Estimates from a network trained on simulations (not first-principles results).

According to ML-r2SCAN, dimagnesium silicate (Pnma) (temperature: 300) has a κ_L (avg., isotopically pure, 300 K, r2SCAN-BTE) of 11 W m-1 K-1.